compound; symmetry; system; functional; remark; result
LuBiHf2O7; #152; -; ML-r2SCAN; -; B0 160 GPa
LaYO3/K0.5Ag0.5Ta0.5Sb0.5O3, strained to BiScO3 (001); -; -; an ML model of a dielectric-dependent hybrid+SOC; this method failed a lab check; VBO (LaYO3 relative to K0.5Ag0.5Ta0.5Sb0.5O3) 0.01 eV
CuIr2; Immm; (051) surface; ML-r2SCAN; -; work function Φ 5.22 eV
monolayer HfSe2 supported on Pt(100); -; -; ML-r²SCAN+rVV10; -; Wad (unrelaxed) 1.46 J/m²
RbNa2BO3; Pmmn; Si on B's site; ML-HSE06; further charges may be stable; charge-state transition level (+1/0) referenced to the VBM 2.39 eV
KF(100) (Fm-3m)/Mg2Si(111) (Fm-3m) heterojunction; -; -; ML-r²SCAN+rVV10 with HSE06 band edges; -; VBO (KF relative to Mg2Si) -6.89 eV
iron vanadate; #13; -; ML-r²SCAN+U and HSE06; -; low-frequency dielectric constant 36.9
a-Ta0.48Ti0.34Si0.1Nb0.08O2.28; -; -; ML-r²SCAN+rVV10; a learned potential made the glass; per-atom formation energy -3.08 eV atom⁻¹
FeCoGeSi; #4; (001) surface plane; ML-r2SCAN; -; surface energy γ 1.65 J/m²
amorphous SiO2–HfO2 dielectric stack incorporating a layer of Ho–Lu–O with cation fractions of 50% Ho and 50% Lu; -; -; ML-r2SCAN; "a learned potential made the glass; this method failed a lab check; the HfO2 is largely crystalline"; ΔVth -0.287 V
La4GeBiSe2; #10; -; ML-r²SCAN+rVV10; -; plasma frequency 3.07 eV
In0.6875Ga0.3125As0.4375P0.5625/Zn0.25Cd0.75Se on InP(110); -; -; ML-HSE06+SOC; this method failed a lab check; VBO (In0.6875Ga0.3125As0.4375P0.5625 relative to Zn0.25Cd0.75Se) 0.56 eV